Estimates, from a fitted model

Columns: ML-estimated room-temperature thermal conductivity [W/(m K)]; ML-estimated enthalpy of formation from the elements [eV/atom]
Dy6Al4O15 4.7 -3.8
ZnO0.97S0.03 22 -1.8
NiBa(CO3)2 2.7 -2.0
Zn2Ge 21 -0.04
LaH5Te2O8 1.0 -1.5
Rb2InCl5O20 1.2 -0.51
Tl3Fe1.7Yb0.3S4 0.9 -0.61
CsNaMnSi4O10 1.6 -2.9
Li0.73InAg0.27Se2 1.8 -0.8
TlCeS2 1.2 -1.7
Cu3NbS3.96Se0.04 (P-43m) 3.9 -0.72
TaSe1.66Te0.34 4.4 -0.8
Li9La3Pr2Sb6As2 1.7 -1.0
Sr0.53Ca0.47Co1.92As2 12 -0.63
IrC4O4 5.9 -0.68
FeGa3(BO3)4 (C2) 6.0 -2.4
AgZn3InS5 1.6 -0.8
VNiSb 5.1 -0.26
CaPb3O4 2.3 -1.6
SnP0.8ZnAs1.2 3.0 -0.27
YbMg5Bi4 2.1 -0.49
CeBSe2S 1.5 -1.3
SeMgBi 1.7 -0.77
BaTiSe5S2 0.74 -1.1